Machine-learning estimates, not calculations

Crystal; Symmetry; System; Theory; Remark; Result
monoclinic hafnium dioxide; -; defect pair of manganese in an interstitial position and substitutional fluorine on the oxygen site; ML-hybrid DFT (HSE06); shallow levels aren't counted; (+5/+4) level relative to the valence band maximum 1.27 eV
boron nitride (BN); #216; defect pair of substitutional fluorine on the nitrogen site and substitutional chlorine on the nitrogen site; surrogate hybrid DFT (HSE06); shallow levels aren't counted; (+4/+2) level relative to the valence band maximum 2.1 eV
monoclinic ZrO2; P21/c; Te on O's site next to interstitial F; surrogate hybrid DFT (HSE06); shallow levels aren't counted; (+5/+3) level relative to the valence band maximum 0.9 eV
bixbyite indium sesquioxide; -; defect pair of substitutional tungsten on the indium site and substitutional titanium on the indium site; ML-hybrid DFT (HSE06); shallow levels aren't counted; (+4/+3) level relative to the valence band maximum 2.37 eV
hexagonal lanthanum(III) oxide; #164; defect pair of lithium in an interstitial position and substitutional fluorine on the oxygen site; ML-estimated hybrid DFT (HSE06); shallow levels aren't counted; (0/-2) level relative to the valence band maximum 5.12 eV
2H-tungsten(IV) selenide; -; defect pair of a tungsten vacancy and substitutional carbon on the tungsten site; ML-hybrid DFT (HSE06); shallow levels aren't counted; (0/-1) level relative to the valence band maximum 0.52 eV